Surrogate-model predictions

## C-type Y2O3, complex of a Ca_Y substitution and titanium replacing an yttrium atom
ML-HSE06 results
binding energy of the pair in charge state 0: 0.45 eV

## 3C-SiC, first-neighbour pair formed by Sb on the C sublattice and substitutional Au on the C site
ML-HSE06 results
binding energy of the complex formed via Au_C(-3) + Sb_C(+1) → Au_C–Sb_C(-2): 1.02 eV